crystal & symmetry & method & result \\
\hline
Fr$_{3}$Sb$_{2}$Cl$_{9}$ & #164 & ML-r2SCAN+rVV10 & hole mass 0.95 m_e \\
FrZn$_{2}$HP$_{2}$O$_{8}$ & #64 & ML-r²SCAN & hole mass 6.7 m_e \\
K9Mn3NiCl23 & I-4m2 & ML-r2SCAN+U+rVV10 & hole mass 4.2 m_e \\
MgGaAgHgSe$_{4}$ & #21 & ML-HSE06 with spin-orbit coupling where it matters, averaged at 300 K, over all directions & mean hole mass in HSE06 0.81 mₑ \\